Estimates, from a fitted model

For each compound: ML-estimated C33 [GPa]; ML-estimated Young modulus [GPa]; ML-estimated Debye temperature [K]
Mg0.96Cd0.04Se is 120, 91, 348
Ga0.76Sc0.24N is 290, 224, 585
FeF1.92I0.08 is 140, 85, 390
YbSBr is 39, 43.0, 179
CeMo9Os3 is 400, 247, 326
Zr0.99Li0.01Si2 is 280, 238, 581
Lu2W is 140, 105, 203
Ba3Sr3MgP4O5 is 90, 85, 305
ZnSnCl6 is 37, 23.7, 183
NaPrS2 is 69, 68, 294
Ti0.75Zr0.25B1.97 (#191) is 440, 557, 1101
CaCd2 is 74, 56, 221
SrSc2 is 53, 40.0, 241
La3EuAgCO8 is 150, 114, 335
ZnH2 (#136) is 64, 43.7, 342
Sr(HO)2 is 36, 48.4, 337